Properties predicted by machine learning for known or invented materials.

With ML-r²SCAN, we obtain for MgNi4Au (F-43m) a magnetisation of 0.25 T. Calculations on SrRuZnGe2 (I-4m2) with ML-r²SCAN yield a width of hyperbolic range of 0.00 eV. With ML-r²SCAN, we obtain for La2RhIr (I4/mmm) an interband ε2 (0.5 eV) of 46. Calculations on sulfur on the oxygen site in Y2O2S (P-3m1) (in the growth environment that most promotes this defect) with ML-r²SCAN with HSE06 band edges (remark: further charges may be stable) yield a formation energy with Fermi level at valence band top (charge +1) of 1.2 eV.